# Learned estimates of DFT results for materials that may not exist (not calculations)

With ML-r²SCAN, we obtain for a (111)-oriented surface of Rh₄Co₅Al₅Ti₃ in P4/mmm, no. 123 a workfunction of 4.32 eV.
With ML-r2SCAN with hybrid band edges, we obtain for amorphous Ga0.6Y0.4O1.5 on Ga2AsP (remark: a learned potential made the glass; this method failed a lab check) a ΔE_c (barrier for electrons) of 0.39 eV.
With ML-HSE06, we obtain for La₄Ge₂Se₅S₅ in Pbam, no. 55 a predicted bandgap of 1.65 eV.
Calculations on a neutral silver vacancy defect in AgCoO₂ (silver cobalt oxide) in P6₃/mmc, no. 194 (Ag-rich conditions) with ML-r²SCAN yield a formation energy of 1.11 eV.